ML-HSE predicts that Ca6Mn3Cu6Tc5O25 [C2] has an estimated band gap Eg of 1.80 eV.
ML-r²SCAN predicts that Ag2BiGaS4 [Pmn21] has a me* of 0.57 m_0.